Estimated by a model fitted to DFT

Task: estimate the ML-r2SCAN+rVV10 result for Pm-3m YZn(111) on I-42m Cu2CdSnTe4(001) (remark: this method failed a lab check: work of separation).
Answer: W_sep 2.37 J m-2

Task: estimate the ML-r2SCAN+rVV10 result for Fm-3m TaC(100) on Pnma PbBr2(100) (remark: this method failed a lab check: work of separation).
Answer: W_sep 0.57 J m-2

Task: estimate the ML-r2SCAN+rVV10 result for Fm-3m Cs2PbCl6(110) on R-3m BaGeF6(10-10).
Answer: W_sep 0.14 J m-2

Q: What does ML-r2SCAN+rVV10 give for the ε-TaN-structured TaN(10−11)/Be(0001) interface (remark: this method has passed no lab check, and failed one on pairs that react)?
A: The W_sep is 3.15 J m-2.

Q: What does ML-r2SCAN+rVV10 give for the HfSi(110) (Pnma)/Cu2ZnGeS4(001) (I-42m) interface (remark: this method failed a lab check: work of separation)?
A: The W_sep is 1.34 J m-2.

Task: estimate the ML-r2SCAN+rVV10 result for the Na(110) (Im-3m)/MnPt(110) (P4/mmm) interface.
Answer: W_sep 1.6 J m-2

Q: What does ML-r2SCAN+rVV10 give for the MgS(100) (Fm-3m)/Cu3VS4(110) (P-43m) interface?
A: The W_sep is 0.68 J m-2.

Q: What does ML-r2SCAN+rVV10 give for the BaWO4(101)/In(101) interface (remark: this method failed a lab check: a work of adhesion's change between two substrates)?
A: The W_sep is 0.39 J m-2.

Task: estimate the ML-r2SCAN+rVV10 result for P4/mmm TiAl(001) on P-3m1 SrZn2P2(0001) (remark: this method failed a lab check: work of separation).
Answer: W_sep 2.77 J m-2

Task: estimate the ML-r2SCAN+rVV10 result for Fm-3m Co2FeAl(110) on P4/nmm LaOBr(001) (remark: this method failed a lab check: work of separation).
Answer: W_sep 0.36 J m-2

Task: estimate the ML-r2SCAN+rVV10 result for Fd-3m LaRh2(110) on P63/mmc Ti(10-11).
Answer: W_sep 4.51 J m-2

Task: estimate the ML-r2SCAN+rVV10 result for the HoS(100) (Fm-3m)/ZrSiS(001) (P4/nmm) interface.
Answer: W_sep 1.02 J m-2

Q: What does ML-r2SCAN+rVV10 give for the NbGe2(10-10) (P6222)/Zr5Si3(10-10) (P63/mcm) interface?
A: The W_sep is 3.49 J m-2.

Task: estimate the ML-r2SCAN+rVV10 result for the NiSb(0001) (P63/mmc)/Ru(0001) (P63/mmc) interface.
Answer: W_sep 3.84 J m-2

Q: What does ML-r2SCAN+rVV10 give for the PtSn(10-10) (P63/mmc)/ThO2(110) (Fm-3m) interface (remark: this method failed a lab check: work of separation)?
A: The W_sep is 1.6 J m-2.

Q: What does ML-r2SCAN+rVV10 give for the AuSn(10-11) (P63/mmc)/Ti8C5(01-12) (R-3m) interface?
A: The W_sep is 2.56 J m-2.